formula  symmetry  system  method  remark  result
Bi6AsO12  R-3, no. 148  -  ML-r²SCAN  -  G 30 GPa
ZrTe2  P-3m1, no. 164  V_Te migration, path: the easiest  ML-r²SCAN+rVV10 on a learned potential's paths  -  activation energy for migration 1.5 eV
Bi2MgO6 (110) [P4_2/mnm] covered by Na (110) [Im-3m]  -  -  ML-r²SCAN+rVV10  this method failed a lab check  separation work 4.0 J m⁻²
Ni2ZrO4  P4_1, no. 76  -  ML-HSE06  -  clamped-ion dielectric permittivity ε(∞) 4.5
film of Ta2Ni on AlGaN2 (10-10)  -  -  ML-r²SCAN with HSE06 band edges  this method failed a lab check  electron Schottky barrier 1.5 eV
GaCuSi(11-20) surface  P-62m, no. 189  -  ML-r²SCAN  -  surface energy σ 0.7 J m⁻²
C10H13NO3  P-1, no. 2  -  ML-r²SCAN  -  clamped-ion permittivity ε∞ computed with the r2SCAN functional 2.8
Ga0.63S0.37 glass  -  -  ML-r²SCAN+rVV10  a learned potential made the glass  Young's modulus E 68 GPa
RuTe2  Pnnm, no. 58  N incorporated on the Te sublattice (N_Te)  ML-HSE06  further charges may be stable  (0/-) acceptor level above the valence band 0.6 eV
Ge/AlAs0.4375P0.5Sb0.0625 heterostructure, (001) orientation, at the in-plane lattice constant of Ge  -  -  ML-HSE06 + SOC  this method failed a lab check  VBM of Ge relative to AlAs0.4375P0.5Sb0.0625 1.2 eV
a-NbO1.82N0.45/InAs heterojunction  -  -  ML-r²SCAN with hybrid band edges  a learned potential made the glass; this method failed a lab check  conduction band offset (barrier for electrons) 1.7 eV
Se2Pd(210) surface  P4/mmm, no. 123  -  ML-GGA-PBEsol  -  surface energy σ 0.5 J m⁻²
Sr2PdBON  P4/nmm, no. 129  neutral vacancy on the Sr sublattice (V_Sr), Sr-rich  ML-r²SCAN  -  formation energy E_f 3.1 eV
film of TiSi2 on AlGaN2 (000-1)  -  -  ML-r²SCAN  -  interfacial energy per unit area (γ_int) 0.8 J m⁻²
Nb  Pm-3n  dilute Ge solute  ML-r²SCAN  -  enthalpy of dissolution of the solute from its elemental form -1.2 eV
film of CuSe2 on Si (111), with H segregation  -  -  ML-r²SCAN with HSE06 band edges  this method failed a lab check  electron Schottky barrier 0.4 eV